These calculated values have been blurred a little, so none is exact.

The segregation energy relative to bulk silicon for the Si0.75Ge0.25/Si(110) heterostructure with an interfacial Ge or Si atom replaced by Se (1.19×10¹⁴ per cm²) (remark: the alloy is an ordered stand-in), according to approximate HSE06, is about -0.02 eV.
The predicted E_seg (relative to bulk Al0.25Ga0.75As) for Zn in place of Al or Ga at the interface of Al0.25Ga0.75As on GaAs(001) (1.56×10¹⁴ per cm²), using approximate r2SCAN, is about -0.05 eV.
The short answer is that the approximate r2SCAN E_seg (relative to bulk In0.5Ga0.5As) for substitutional Sc on the Al, Ga or In site at the In0.5Al0.5As/In0.5Ga0.5As(001) heterointerface (0.72×10¹⁴ per cm²) is about -0.04 eV.
Turning to Ca solute in Rh at 800 K, the approximate r2SCAN free energy of solute segregation to grain boundaries amounts to about -1.35 eV.
For the aluminum dopant occupying germanium site 2 in atomic plane 1, surrounded by 3 Ti, 2 Ge and 1 Si atoms, in sample 10 of the interface between Si0.5Ge0.5 and amorphous Ti0.50(Si,Ge)0.50, approximate HSE06 + SOC gives the segregation energy ΔE_seg vs. bulk as -0.45 eV.
Note that the approximate r2SCAN binding energy (Fe(Ga)[−1] + Si(Ga)[+1] → (Fe(Ga)–Si(Ga))[0], energy released on pairing) for the iron-silicon pair (FeGa–SiGa) in wurtzite gallium(III) nitride (P63mc) is about 0.78 eV.
If approximate HSE06 is used for Si_Al or Si_Ga at the Al0.25Ga0.75As/GaAs(001) interface (1.56×10¹⁴ per cm²), the resulting partitioning energy (bulk Al0.25Ga0.75As minus bulk GaAs) is about -0.11 eV.
Going by approximate r2SCAN+rVV10 with HSE06 band edges, the ΦBp for Fd-3m NdPt2(110) on I4/mmm Ca4As2O(001) (remark: this method failed a lab check: a barrier's change between two metals on one substrate; 4f levels left out) should be 1.03 eV.
For the orthorhombic PdGe(101)/tetragonal MgGeP2(110) interface (remark: this method failed a lab check: a barrier's change between two metals on one substrate), the ΦBn at the approximate r2SCAN+rVV10 with HSE06 band edges level of theory is 1.31 eV.
Going by approximate HSE06, the CBO (Si relative to Si0.75Ge0.25) for the interface of Si on Si0.75Ge0.25(001) (remark: the alloy is an ordered stand-in) should be about 0.0 eV.
What does approximate r2SCAN give for the energy for N-site substitution in the GaN interior with respect to the main interfacial site of the AlN/GaN(0001) heterojunction with an interfacial Te_N defect (2.85×10¹⁴ per cm²)? -0.02 eV.
Entry for Be on Ga's site next to S on O's site in β-Ga2O3 (C2/m): approximate r2SCAN lowest energy found at a separation of 4.49 Å relative to the nearest-neighbor pair (charge state -1) = 0.3 eV.
As for orthorhombic Cu2HgSiSe4(010) covered by hexagonal CdS(10-10), the VBO (film relative to the substrate) with approximate r2SCAN+rVV10 with HSE06 band edges comes out at -0.74 eV.
Approximate r2SCAN+rVV10 with HSE06 band edges predicts the CBO (film relative to the substrate) for tetragonal Cu2ZnSiTe4(110) covered by monoclinic As2S3(010) to be 0.18 eV.
This section concerns the hafnium-hafnium pair (HfAl–HfAl) in θ-aluminum oxide (C2/m), whose binding energy (Hf(Al)[0] + Hf(Al)[0] → (Hf(Al)–Hf(Al))[0], energy released on pairing) in approximate PBE0 is about 1.09 eV.
This section concerns the iron-nitrogen pair (FeGa–NO) in beta-gallium(III) oxide (C2/m), whose (0/+1) defect level above the top of the valence band in approximate HSE06 is about 1.70 eV.
